Sn(100) on LaScO3(010) (orthorhombic perovskite structure) by ML-r²SCAN+rVV10 with HSE06 band edges => barrier height Φ_Bn 2.8 eV
corundum-structured Ga2O3(0001) covered by CoAl(110) by ML-r²SCAN+rVV10 with HSE06 band edges => barrier height Φ_Bn 1.1 eV
Rh(001) on LaPO4(010) (monazite structure) by ML-r²SCAN+rVV10 with HSE06 band edges => barrier height Φ_Bn 4.0 eV
KBr(110) covered by Hf(0001) by ML-r²SCAN+rVV10 with HSE06 band edges => barrier height Φ_Bn 1.2 eV